Properties predicted by machine learning (not simulated directly):

crystalline HfTiN2/a-HfSiO4 stack / ML-DFT-r2SCAN (remark: a learned potential made the glass) / unrelaxed work of adhesion 1.50 J/m²
monoclinic Sn2RhMg in P2_1/c / ML-DFT-HSE06 / estimated band gap 0.00 eV
Ta(110) on Y2SiO5(−111) (X2 oxyorthosilicate structure) / ML-r2SCAN+rVV10 with HSE06 band edges / barrier height Φ_Bn 2.30 eV
rhombohedral B13C2 / ML-DFT-r2SCAN / room-temperature resistivity 52 uOhm cm
trigonal Y2Ca2O5 in P-3, vacancy on the Y sublattice / ML-r2SCAN with HSE06 band edges (remark: further charges may be stable) / transition level ε(-/0) measured from the VBM 1.16 eV
tetragonal PbPd5Sn2AgSe8 in I4mm / ML-r2SCAN+rVV10 / formation enthalpy -0.40 eV/atom
β-W, dilute Ag dopant / ML-DFT-r2SCAN / E_sol relative to the pure solute element 2.36 eV
rhombohedral Co4Y2LaAs7 in R-3, (01-12)-oriented surface / ML-DFT-r2SCAN / workfunction 4.19 eV
KSbO3/KTaO3 heterojunction, (001) orientation, at the in-plane lattice constant of SrTiO3 / an ML model of a dielectric-dependent hybrid+SOC (remark: this method failed a lab check) / barrier height for electrons going from the first layer to the second layer 2.63 eV
In(101) on Ga2O3(0001) (corundum type) / ML-r2SCAN+rVV10 (remark: this method failed a lab check) / interfacial work of separation 0.95 J/m²
trigonal SnS2(0001)/tetragonal MnGa(001) interface / ML-r2SCAN+rVV10 (remark: this method failed a lab check) / interfacial work of separation 2.82 J/m²
Ca5Si2N6 in C2/m / ML-DFT-r2SCAN / static ε_r 21.8
C2/m Ga2O3(100) on R-3m RbLuSe2(0001) / ML-r2SCAN+rVV10 with HSE06 band edges / barrier height for holes going from the film to the substrate -3.99 eV
Fm-3m Ag(110) on P-3m1 MgI2(01-11) / ML-r2SCAN+rVV10 with HSE06 band edges (remark: this method failed a lab check) / barrier height Φ_Bn 1.62 eV
MoB contact to In2AsP(110) / ML-r2SCAN with HSE06 band edges (remark: this method failed a lab check) / barrier height Φ_Bn -0.19 eV
amorphous Sn34Sc26Si25In15 oxide / ML-r2SCAN+rVV10 (remark: a learned potential made the glass) / ΔE_f -2.54 eV/atom